Surrogate-model predictions

compound & functional & remark & work of separation [J/m²] \\
\hline
P6/mmm AlB2(0001) on P6322 BaAl2O4(0001) & ML-predicted r2SCAN+rVV10 & this method failed a lab check: work of separation & 1.32 \\
NbSb$_{2}$(10$\bar{1}$)/cubic BN(100) & ML-predicted r2SCAN+rVV10 & this method failed a lab check: work of separation & 0.94 \\
Fm-3m Ag(100) on P3121 Te(10-10) & ML-predicted r2SCAN+rVV10 & this method failed a lab check: work of separation & 0.98 \\
AlN(11$\bar{2}$0) with a La(001) overlayer & ML-predicted r2SCAN+rVV10 & this method failed its lab check & 1.88 \\
Pm-3m ZrRu(100) on C2/c Ba2ZnO3(001) & ML-predicted r2SCAN+rVV10 & this method failed a lab check: work of separation & 1.7 \\
4H-structured SiC(10$\bar{1}$0) with a Zr(0001) overlayer & ML-predicted r2SCAN+rVV10 & this method failed its lab check & 4.24 \\
Cr(110)/CrO$_{2}$(101) & ML-predicted r2SCAN+rVV10 & - & 3.61 \\
Pm-3m SrTl(111) on Pna21 CdP2(110) & ML-predicted r2SCAN+rVV10 & this method failed a lab check: work of separation & 1.27 \\
GdVO$_{4}$(100)/GaSe(0001) (P6$_{3}$/mmc) & ML-predicted r2SCAN+rVV10 & - & 0.33 \\
P6/mmm TiB2(0001) on Pnma Ru4Si3(001) & ML-predicted r2SCAN+rVV10 & - & 5.46 \\
Pa(110)/La$_{4}$Ti$_{3}$O$_{12}$(0001) & ML-predicted r2SCAN+rVV10 & this method failed a lab check: work of separation & 2.83 \\
P213 PtAl(110) on I4/mcm Ta5Si3(110) & ML-predicted r2SCAN+rVV10 & - & 4.28 \\